{"compound": "GeO2", "space_group": "Pbcn", "system": "Tb on Ge's site", "method": "ML-HSE06", "remark": "further charges may be stable; 4f levels left out", "E(−/0) - E_VBM [eV]": 0.93}
{"compound": "InAs/Al0.5Ga0.5As0.5625Sb0.4375 heterostructure, pseudomorphic on GaAs(110)", "method": "ML-HSE06+SOC", "remark": "this method failed a lab check", "E_c(Al0.5Ga0.5As0.5625Sb0.4375) - E_c(InAs) [eV]": 0.79}
{"compound": "orthorhombic BiAgCa2S4", "space_group": "Fmm2, No. 42", "system": "Sn_Bi, at the chemical potential limit most favorable to the defect", "method": "ML-r²SCAN with HSE06 band edges", "remark": "further charges may be stable", "energy of defect formation with the Fermi level at the gap centre [eV]": 0.43}
{"compound": "W67Ga17Ge16 glass", "method": "ML-r²SCAN+rVV10", "remark": "a learned potential made the glass", "elastic modulus (E) [GPa]": 172}